Machine-learning estimates (not first-principles results).

At the ML-DFT (r2SCAN) level, LuSc3Ag4Te4O4 (Cc) shows a mean linear CTE at 300 K of 13.1 ppm/°C. At the ML-r2SCAN, quasi-harmonic to first order level, rhombohedral Au4Ti3Hf3N4 (R-3m, No. 166) shows a r2SCAN-calculated average linear thermal expansivity at T = 300 K of 9.9 ppm/°C. At the ML-r2SCAN, quasi-harmonic to first order level, tetragonal CuSc (P4/nmm, No. 129) shows a r2SCAN-calculated average linear thermal expansivity at T = 300 K of 12.9 ppm/°C. According to ML-DFT (r2SCAN), orthorhombic Hf2Cu2O5 (Immm, No. 71) has a mean linear CTE at 300 K of 3.8 ppm/°C. According to ML-r2SCAN+rVV10, quasi-harmonic to first order, tetragonal Zn2HgMgTe4 (I-42m, No. 121) has a r2SCAN-calculated average linear thermal expansivity at T = 300 K of 6.8 ppm/°C. According to ML-DFT (r2SCAN), TiGeO4 (I41/a) has a mean linear CTE at 300 K of 6.2 ppm/°C. According to ML-r2SCAN, quasi-harmonic to first order, Y10Sc5Sn9Te2S (P63/mcm) has a r2SCAN-calculated average linear thermal expansivity at T = 300 K of 11.7 ppm/°C. According to ML-r2SCAN, quasi-harmonic to first order, TaNbRu6 (Fm-3m) has a r2SCAN-calculated average linear thermal expansivity at T = 300 K of 7.2 ppm/°C. At the ML-r2SCAN, quasi-harmonic to first order level, AgZn2InS4 (I-4) shows a r2SCAN-calculated average linear thermal expansivity at T = 300 K of 6.7 ppm/°C. At the ML-r2SCAN, quasi-harmonic to first order level, orthorhombic Ga2Nb3Hf (Fmm2, No. 42) shows a r2SCAN-calculated average linear thermal expansivity at T = 300 K of 7.5 ppm/°C. At the ML-r2SCAN, quasi-harmonic to first order level, monoclinic CaAg2TlF8 (P2/m, No. 10) shows a r2SCAN-calculated average linear thermal expansivity at T = 300 K of 20.3 ppm/°C. According to ML-r2SCAN, quasi-harmonic to first order, tetragonal Au2AgY3 (P4/mmm, No. 123) has a r2SCAN-calculated average linear thermal expansivity at T = 300 K of 13.5 ppm/°C. According to ML-DFT (r2SCAN), Rb2In2As2O (P63/mmc) has a mean linear CTE at 300 K of 15.6 ppm/°C. At the ML-r2SCAN, quasi-harmonic to first order level, cubic Co4ZrHf (F-43m, No. 216) shows a r2SCAN-calculated average linear thermal expansivity at T = 300 K of 9.2 ppm/°C. According to ML-DFT (r2SCAN), BaRa4SrO6 (Pccn) has a mean linear CTE at 300 K of 15.5 ppm/°C. At the ML-DFT (r2SCAN) level, cubic SnZrIr2 (Fm-3m, No. 225) shows a mean linear CTE at 300 K of 10.8 ppm/°C. At the ML-r2SCAN+rVV10 level, triclinic Fe2Sr2GeSe5S2 (P-1, No. 2) shows a mean linear CTE at 300 K of 14.3 ppm/°C. At the ML-r2SCAN, quasi-harmonic to first order level, monoclinic PuSrK2O4 (P2/m, No. 10) shows a r2SCAN-calculated average linear thermal expansivity at T = 300 K of 14.6 ppm/°C. At the ML-r2SCAN+rVV10, quasi-harmonic to first order level, tetragonal BiAl2InTe2 (I-4m2, No. 119) shows a r2SCAN-calculated average linear thermal expansivity at T = 300 K of 6.3 ppm/°C. At the ML-r2SCAN, quasi-harmonic to first order level, orthorhombic Pd2MnO6H (Pmn2_1, No. 31) shows a r2SCAN-calculated average linear thermal expansivity at T = 300 K of 6.2 ppm/°C. At the ML-r2SCAN, quasi-harmonic to first order level, Sc2GaS4 (P-6) shows a r2SCAN-calculated average linear thermal expansivity at T = 300 K of 11.0 ppm/°C. At the ML-DFT (r2SCAN) level, cubic ZrTi (Pm-3m, No. 221) shows a mean linear CTE at 300 K of 7.4 ppm/°C. At the ML-DFT (r2SCAN) level, tetragonal PdCr2Th2 (I4mm, No. 107) shows a mean linear CTE at 300 K of 10.5 ppm/°C. At the ML-r2SCAN, quasi-harmonic to first order level, ScCa2Ni9 (R-3m) shows a r2SCAN-calculated average linear thermal expansivity at T = 300 K of 12.0 ppm/°C. At the ML-DFT (r2SCAN) level, trigonal GaVO4 (gallium vanadate) (P3_121, No. 152) shows a mean linear CTE at 300 K of 13.2 ppm/°C. According to ML-r2SCAN, quasi-harmonic to first order, orthorhombic In4CuPt5 (Pmm2, No. 25) has a r2SCAN-calculated average linear thermal expansivity at T = 300 K of 12.0 ppm/°C. According to ML-DFT (r2SCAN), tetragonal BaNa6O4 (P4_2/nmc, No. 137) has a mean linear CTE at 300 K of 22.4 ppm/°C. According to ML-DFT (r2SCAN), cubic Al4As3N (P-43m, No. 215) has a mean linear CTE at 300 K of 4.9 ppm/°C. At the ML-r2SCAN, quasi-harmonic to first order level, Mn14CdHgO24 (Fmm2) shows a r2SCAN-calculated average linear thermal expansivity at T = 300 K of 7.1 ppm/°C. According to ML-r2SCAN+rVV10, quasi-harmonic to first order, PrSiBi (Cmcm) has a r2SCAN-calculated average linear thermal expansivity at T = 300 K of 11.8 ppm/°C. According to ML-r2SCAN+rVV10, hexagonal MnTe2 (manganese ditelluride) (P6_3/mmc, No. 194) has a mean linear CTE at 300 K of 13.7 ppm/°C. At the ML-r2SCAN, quasi-harmonic to first order level, cubic Ni2Fe (Fd-3m, No. 227) shows a r2SCAN-calculated average linear thermal expansivity at T = 300 K of 11.3 ppm/°C.